Co28Ru (I-43m)
functional: ML-r²SCAN
Young's modulus: 191 GPa

Sc3AgZn8 (R3m)
functional: ML-r²SCAN
highest plasma frequency: 3.3 eV

MnNb2ZnF12 (P42/mnm)
functional: ML-r²SCAN+U
distance to the next conduction band of its spin: 0.0 eV

ZnAlPS (Pna21), at 300 K
functional: ML-r²SCAN
tunnelling percent of conductivity: 1